Estimates from a network trained on simulations for known or invented materials (not first-principles results):

Calculations on monoclinic Al4Pd (space group C2/m) with ML-r2SCAN meta-GGA yield a net magnetic moment μ of 0.000 μB per atom.

Calculations on CaV4Cu3W3O23 (space group P21/c) with ML-r2SCAN+U yield a net magnetic moment μ of 0.019 μB per atom.

Calculations on Sm3Zn11 (space group Immm) with ML-r2SCAN meta-GGA (remark: 4f moments left out) yield a net magnetic moment μ of 0.001 μB per atom.

With ML-r2SCANh, we obtain for HgTiN2 (space group Pna21) a net magnetic moment μ of 0.000 μB per atom.